Surrogate-model predictions

Fm-3m Pt(111)/P6$_{3}$/mmc Co(10-10) interface by ML-estimated r2SCAN+rVV10 → work per unit area to separate the interface into two free surfaces 4.62 J/m2
P6$_{3}$/mmc Co(0001)/P6$_{3}$/mmc K$_{3}$As(0001) interface by ML-estimated r2SCAN+rVV10 (remark: this method failed a lab check: work of separation) → work per unit area to separate the interface into two free surfaces 0.72 J/m2